crystal	space group	case	method	remark	result
Ta8Cu4W3O27	Pc	-	ML-DFT (r2SCAN)	-	modulus of rigidity 77 GPa
Sr2Ni3BiSb4	P-6m2	-	ML-DFT (r2SCAN)	-	predicted E_gap 0.00 eV
SrSi5	C2/m	-	ML-DFT (r2SCAN)	-	heat of formation -0.15 eV per atom
a-Si–B–Ta–O–N (20.9 at.% Si, 8.6 at.% B, 6.5 at.% Ta, 49.9 at.% O and 14.1 at.% N)	-	-	ML-r²SCAN with HSE06's shift	a learned potential made the glass; this method failed a lab check	predicted Tauc band gap 4.23 eV
ZnScGaS4	Imma	-	ML-DFT (r2SCAN)	-	static ε_r 15.3
junction between PbSn0.5Ti0.5O3 and CaHfO3, pseudomorphic on PrScO3(001)	-	-	an ML model of a dielectric-dependent hybrid + SOC	this method failed a lab check	valence band offset (PbSn0.5Ti0.5O3 relative to CaHfO3) 1.11 eV
RbBaBi	P4/nmm	bismuth vacancy	ML-hybrid DFT (HSE06)	further charges may be stable	donor level (+/0) above E_v 1.10 eV
junction between β-Al1.5In0.25Ga0.25O3 and β-Al0.75In0.5Ga0.75O3, pseudomorphic on β-Al0.5In0.25Ga1.25O3(010)	-	-	an ML model of a dielectric-dependent hybrid + SOC	this method failed a lab check	conduction band offset (β-Al0.75In0.5Ga0.75O3 relative to β-Al1.5In0.25Ga0.25O3) -0.98 eV
Y6SbP3Se2	C2/m	-	ML-DFT (r2SCAN)	-	heat of formation -1.89 eV per atom
amorphous FeScB alloy (atomic ratio Fe:Sc:B = 79:7:14)	-	-	ML-DFT (r2SCAN)	a learned potential made the glass; the modulus is about 15% above a fully relaxed glass's	elastic modulus (E) 142 GPa
CaCoB14	Imma	-	ML-hybrid DFT (HSE06)	-	heat of formation -0.23 eV per atom
Cs5Pt7Sc5Te19(01-14)	P3m1	-	ML-r²SCAN+rVV10	-	surface energy per unit area 0.46 J m⁻²
α-Ga2O3(0001)–Ba interface	-	-	ML-r²SCAN with HSE06 band edges	this method failed a lab check	electron barrier height -0.03 eV
BaIn4Se7	Pmn21	-	ML-r²SCAN+rVV10	-	modulus of rigidity 10.5 GPa
AgCdCl3	C2/m	-	ML-hybrid DFT (HSE06)	-	predicted E_gap 3.46 eV
Ti4CO	R-3m	neutral oxygen vacancy, O-rich regime	ML-DFT (r2SCAN)	-	formation enthalpy 6.05 eV
a-GaSe (atomic ratio Ga:Se = 62:38)	-	-	ML-r²SCAN with HSE06's shift	a learned potential made the glass; this method failed a lab check	predicted Tauc band gap 0.99 eV
a-Zr–P–Ta–O (13.1 at.% Zr, 9.1 at.% P, 8.2 at.% Ta and 69.6 at.% O)	-	-	ML-r²SCAN+rVV10	a learned potential made the glass	elastic modulus (E) 84 GPa
Sr4Fe12Rh3SbAs48	R-3	-	ML-DFT (r2SCAN)	-	predicted E_gap 0.07 eV
CuLuTeS	Cc	-	ML-r²SCANh	-	heat of formation -1.32 eV per atom
Sc2In2Ta2C3	P-3m1	-	ML-DFT (r2SCAN)	-	heat of formation -0.68 eV per atom
Hf2Tl	I4/mcm	-	ML-DFT (LDA)	-	modulus of rigidity 47.0 GPa
Ba3Mg2Si2N6	C2/c	nitrogen vacancy	ML-DD-RSH-CAM	further charges may be stable	donor level (+/0) above E_v 3.08 eV
C13H14OS	P-1	(001) surface	ML-DFT (r2SCAN)	-	energy of fluorine adsorption with the regularized-restored SCAN (r²SCAN) functional 0.36 eV
Ba3WO6	R-3	tantalum incorporated on the tungsten sublattice	ML-DD-RSH-CAM	further charges may be stable	acceptor level (0/−) above E_v 2.31 eV
CdZnTe2(001)–TiGe2 interface	-	-	ML-DFT (r2SCAN)	-	γ_int 0.90 J m⁻²
CaScPt2C	I-4m2	-	ML-DFT (r2SCAN)	-	heat of formation -0.78 eV per atom
Hg3(SO4)S2	Cmc21	-	ML-HSE06, on the structure from r²SCAN	-	ε_∞ 4.48
a-Sn–Si–Sc–O (19.3 at.% Sn, 8.6 at.% Si, 6.5 at.% Sc and 65.6 at.% O)	-	-	ML-DFT (r2SCAN)	a learned potential made the glass	dielectric constant κ (static) 12.1
Ba4Nb2WO12	R3m	-	ML-DFT (r2SCAN)	-	high-frequency dielectric constant ε_∞ (r2SCAN) 4.62
TbMn3(10-11)	P63/mmc	-	ML-DFT (r2SCAN)	-	WF 3.18 eV
CdS(0001)–Ru2B3 interface	-	-	ML-r²SCAN with HSE06 band edges	this method failed a lab check	electron barrier height 0.07 eV